Machine-learning estimates, not calculations

When a vacancy–Hf defect pair (V_O–Hf_Sn) in rutile SnO₂ [P4₂/mnm] is calculated with ML-estimated HSE06, the binding energy Eb (positive = bound) for Fermi energy at the valence band edge is -0.04 eV.
We ran ML-predicted HSE06 on a Zn–N defect pair (Zn_C–N_C) in 4H-SiC [P6₃mc] and found that its binding energy Eb (positive = bound) for N_C¹⁺ + Zn_C¹⁻ ⇌ (N_C-Zn_C)⁰ is 0.89 eV.
When a N–P defect pair (Nᵢ–P_O) in α-SnO [P4/nmm] is calculated with estimated HSE06, the binding energy Eb (positive = bound) for P_O¹⁻ + Nᵢ¹⁺ ⇌ (P_O-Nᵢ)⁰ is 0.79 eV.
We ran ML-predicted HSE06 on an O–Cr defect pair (Oᵢ–Crᵢ) in monoclinic HfO₂ [P2₁/c] (remark: shallow levels aren't counted) and found that its ε(3-/2-) − Ev is 5.31 eV.
We ran estimated HSE06 on La on Ge's site next to Sb on Ge's site in rutile GeO2 [P42/mnm] and found that its binding energy Eb (positive = bound) for La_Ge¹⁺ + Sb_Ge¹⁺ ⇌ (La_Ge-Sb_Ge)²⁺ is -0.08 eV.
When a Li–N defect pair (Liᵢ–N_O) in bixbyite Sc₂O₃ is calculated with ML-HSE06 (remark: shallow levels aren't counted), the ε(3+/5+) − Ev is 1.19 eV.
When a Lu–As defect pair (Lu_Ga–As_N) in GaN is calculated with estimated HSE06 (remark: shallow levels aren't counted), the ε(1+/2+) − Ev is 0.11 eV.
When a Nb–B defect pair (Nb_Mg–B_Mg) in MgO is calculated with estimated HSE06, the binding energy Eb (positive = bound) for neutral defects is 1.44 eV.
We ran estimated HSE06 on a H–Lu defect pair (Hᵢ–Lu_Mo) in molybdenite (MoS₂) [P6₃/mmc] and found that its binding energy Eb (positive = bound) for neutral defects is 1.66 eV.
When a Na–Se defect pair (Naᵢ–Se_Si) in Si is calculated with surrogate HSE06, the binding energy Eb (positive = bound) for neutral defects is 0.57 eV.
When Fe on Zn's site next to interstitial F in InGaZnO4 [P2/m] (an ordered alloy) is calculated with estimated HSE06, the binding energy Eb (positive = bound) for Fe_Zn¹⁺ + Fᵢ⁰ ⇌ (Fe_Zn-Fᵢ)¹⁺ is 0.41 eV.
We ran ML-r2SCAN on V_Ga-mediated Mn_Ga diffusion in Ga₂O₃ [C2/m] (β-phase, q = -3) and found that its migration barrier is 2.17 eV.